Estimates for ideal, clean interfaces

ScPt3(111) (Pm-3m) deposited on NbIr3(110) (Pm-3m) by surrogate r2SCAN+rVV10 => work of separation 4.35 J/m²
Ta2C(10-10) (P-3m1) deposited on WB2(10-12) (P63/mmc) by surrogate r2SCAN+rVV10 => work of separation 5.33 J/m²
WC(10-10) (P-6m2) deposited on Ni2Si(100) (Pnma) by surrogate r2SCAN+rVV10 => work of separation 4.16 J/m²
Mo3Ge(100) (Pm-3n) deposited on HoTe(100) (Fm-3m) by surrogate r2SCAN+rVV10 => work of separation 2.04 J/m²
CoGe(110) (C2/m) deposited on MoC(10-11) (P-6m2) by surrogate r2SCAN+rVV10 => work of separation 3.54 J/m²
I41md NbP(001) on Fm-3m Ni(111) by surrogate r2SCAN+rVV10 => work of separation 4.56 J/m²
V3Si(111) (Pm-3n) deposited on Sb2Te(0001) (P-3m1) by surrogate r2SCAN+rVV10 => work of separation 2.71 J/m²
AuSn4(010) (Ccce) deposited on P(010) (Cmce) by surrogate r2SCAN+rVV10 (remark: this method failed a lab check: work of separation) => work of separation 0.41 J/m²
ZrNi3(0001) (P63/mmc) deposited on ThIr5(0001) (P6/mmm) by surrogate r2SCAN+rVV10 => work of separation 5.39 J/m²
Pnma Co2Si(100) on Pm-3m CoAl(110) by surrogate r2SCAN+rVV10 => work of separation 4.12 J/m²
Fm-3m PbTe(110) on P-4m2 InGaSb2(100) [zincblende (110)] by surrogate r2SCAN+rVV10 => work of separation 0.81 J/m²
Tc(0001) (P63/mmc) deposited on CaO2H2(0001) (P-3m1) by surrogate r2SCAN+rVV10 (remark: this method failed a lab check: work of separation) => work of separation 0.47 J/m²